A fitted model's guesses for known or invented materials.

Crystal; Symmetry; Method; Remark; Result
Ni78P13Co9 metallic glass; -; ML-r2SCAN; a learned potential made the glass; density 8.50 g/cm³
Ga2Au2UO4 (gallium gold uranium oxide); C2/m, no. 12; ML-HSE06; -; predicted band gap 0.00 eV